amorphous In16Sb3Te76S5 was studied in ML-r²SCAN+rVV10 (remark: a learned potential made the glass), where its formation energy equals -0.08 eV/atom.
amorphous Zr52Ni24Cu15Si9 was studied in ML-r2SCAN (remark: a learned potential made the glass), where its formation energy equals -0.30 eV/atom.